ML estimates for materials that may not exist (not calculations).

With ML-r2SCAN, we obtain for Hg solute in Au at 700 K an intergranular segregation free energy of -0.26 eV. With ML-r2SCAN, we obtain for Ta solute in Al at 450 K an intergranular segregation free energy of -0.32 eV. With ML-r2SCAN, we obtain for Sr solute in Cu at 450 K an intergranular segregation free energy of -1.99 eV. With ML-r2SCAN, we obtain for As solute in Cu at 900 K an intergranular segregation free energy of -0.58 eV.